None of the values below was calculated or measured; each is a machine-learned estimate of what the named method would yield. Some random noise has been added.

With estimated hybrid DFT (HSE06), the binding energy of the added interstitial for diamond cubic Si (Fd-3m) containing interstitial Zn attached to a cluster of two Sb substituted next to a vacancy (remark: all defects neutral) is 4.4 eV.
When diamond cubic Si (Fd-3m) containing O at an interstitial site attached to a dopant-vacancy complex of composition Sb3V (remark: all defects neutral) is treated with estimated hybrid DFT (HSE06), the incremental interstitial binding energy is 1.4 eV.
If you need the binding energy (positive if they attract) (between neutral defects) for cadmium replacing silicon paired with vanadium replacing silicon in zinc-blende Si₀.₅Ge₀.₅ (ordered alloy phase), estimated hybrid DFT (HSE06) gives 1.2 eV.
The entry for the vacancy-centred SbAsV cluster in diamond cubic silicon records the estimated hybrid DFT (HSE06) total association energy (energy released when the vacancy and all dopants come together, all species neutral) as 3.4 eV.
Question: For vanadium on Si's site next to interstitial Ta in zinc-blende SiGe (F-43m, an ordered alloy), what is the E_bind for neutral pair from neutral constituents (positive = bound) in estimated hybrid DFT (HSE06)? Answer: about 2.0 eV.
What does estimated hybrid DFT (HSE06) give for the binding energy (positive = bound) for neutral pair from neutral constituents of a Li–Ti defect pair (Li_i–Ti_i) in Si-I? about 0.52 eV.
[estimated hybrid DFT (HSE06)] The binding energy of the complex (neutral pair from neutral constituents, isolated defects minus complex) for Mn on Si's site next to Se on Ge's site in zinc-blende SiGe (F-43m, an ordered alloy) is 2.3 eV.
System: the tungsten-ruthenium pair (W_Si–Ru_Si) in zinc blende SiGe (ordered mixed crystal); functional: estimated hybrid DFT (HSE06); binding energy (positive if they attract) (between neutral defects): 0.4 eV.
Estimated hybrid DFT (HSE06) | Mn on Ge's site next to interstitial Ru in diamond-cubic Ge (Fd-3m) | binding energy (positive if they attract) (between neutral defects) | 2.17 eV
At the estimated hybrid DFT (HSE06) level, the complex binding energy for neutral defects (positive = bound) for Ni in an interstitial position complexed with vanadium at a substitutional site in silicon is 2.23 eV.
